amorphous S37Si63 by ML-r²SCAN+D3 (remark: a learned potential made the glass) -> predicted Eg excluding tail states 1.86 eV
amorphous S53Se35Si12 by ML-r²SCAN+D3 (remark: a learned potential made the glass) -> predicted Eg excluding tail states 2.14 eV
amorphous Y2O3-SrO-MgO (34.2 mol% Y2O3 and 30.9 mol% MgO, balance SrO) by ML-r2SCAN (remark: a learned potential made the glass) -> predicted bandgap with tail states 3.59 eV
amorphous As18S82 by ML-HSE06 (remark: a learned potential made the glass) -> predicted Eg excluding tail states 2.96 eV